Machine-learning estimates, not calculations

We ran ML-estimated r2SCAN+rVV10 on orthorhombic Cu2SnTe3(010)/hexagonal Co(0001) and found that its work of separation is 1.66 J/m².
We ran ML-estimated r2SCAN+rVV10 on Ba(110) on YTaO4(010) (M′-fergusonite structure) (remark: this method failed a lab check: a work of adhesion's change between two substrates) and found that its work of separation is 0.92 J/m².
We ran ML-estimated r2SCAN+rVV10 on L10 MnPt(101)/rhombohedral Bi(01-12) and found that its work of separation is 1.71 J/m².
We ran ML-estimated r2SCAN+rVV10 on fcc Ni(100)/tetragonal V3B2(201) and found that its work of separation is 5.09 J/m².
We ran ML-estimated r2SCAN+rVV10 on Tl(0001) deposited on Ta-ended Ta2N(0001) (remark: this method has passed no lab check, and failed one on pairs that react) and found that its work of separation is 2.33 J/m².
We ran ML-estimated r2SCAN+rVV10 on P63/mmc YCuO2(11-22) on Pca21 PtGeSe(010) and found that its work of separation is 0.92 J/m².
When Fm-3m SrS(100) on P213 RuGe(100) is calculated with ML-estimated r2SCAN+rVV10, the work of separation is 0.99 J/m².
We ran ML-estimated r2SCAN+rVV10 on bcc V(111)/cubic ZrO2(110) (remark: this method failed a lab check: work of separation) and found that its work of separation is 3.01 J/m².
When fcc Pd(110)/orthorhombic SrRuO3(100) is calculated with ML-estimated r2SCAN+rVV10, the work of separation is 2.45 J/m².
When tetragonal V8N(110)/orthorhombic V3B4(001) is calculated with ML-estimated r2SCAN+rVV10, the work of separation is 6.16 J/m².
We ran ML-estimated r2SCAN+rVV10 on sulvanite-type Cu3VSe4(110)/cubic La2Hf2O7(110) and found that its work of separation is 0.72 J/m².
We ran ML-estimated r2SCAN+rVV10 on Pm-3n V3Ge(111) on Ccce AuSn4(001) and found that its work of separation is 2.88 J/m².
We ran ML-estimated r2SCAN+rVV10 on Cr(110) deposited on rutile-structured GeO2(101) (remark: this method failed a lab check: a work of adhesion's change between two substrates) and found that its work of separation is 3.53 J/m².
When antifluorite Ir2P(110)/orthorhombic YGe(010) is calculated with ML-estimated r2SCAN+rVV10, the work of separation is 3.37 J/m².
We ran ML-estimated r2SCAN+rVV10 on Be(0001) deposited on YF3(111) (remark: this method failed a lab check: a work of adhesion's change between two substrates) and found that its work of separation is 0.51 J/m².
When cubic Pd16S7(110)/rutile IrO2(100) is calculated with ML-estimated r2SCAN+rVV10, the work of separation is 2.41 J/m².